Surrogate-model predictions

Compound; Theory; Work of separation [J/m²]
film of Fm-3m HoS(100) on Fd-3m LiGa(100); ML-estimated r2SCAN+rVV10; 1.12